{"formula": "cubic LiPdGdSi", "sg": "F-43m, #216", "xc": "ML-DFT-r2SCAN", "net magnetic moment μ [μ_B/atom]": 0.000}
{"formula": "Pa2Mn6Cr18S35", "sg": "P-3", "case": "at 300 K", "xc": "ML-r2SCAN+rVV10", "median phonon scattering time for heat-carrying modes [ps]": 15.1}
{"formula": "monoclinic CsNa3Mg4U2S12", "sg": "C2/m, #12", "xc": "ML-DFT-r2SCAN", "net magnetization [T]": 0.014}
{"formula": "monoclinic Ba2SnSP", "sg": "P21/m, #11", "xc": "ML-r2SCAN+rVV10", "A^U": 1.71}
{"formula": "Sc8Cu3Ge3SbIr3Pt2", "sg": "P-1", "xc": "ML-DFT-r2SCAN", "ωp,max [eV]": 3.12}
{"formula": "triclinic KBC4O8", "sg": "P-1, #2", "xc": "ML-DFT-r2SCAN", "electron density-of-states effective mass [m0]": 12.5}
{"formula": "tetragonal Zr2VAu", "sg": "P4/mmm, #123", "xc": "ML-DFT-r2SCAN", "interband contribution to ε2 at 1.25 eV": 28.3}
{"formula": "PmAlO3", "sg": "P63/mmc", "xc": "ML-DFT-r2SCAN", "Pugh's ratio B/G": 1.84}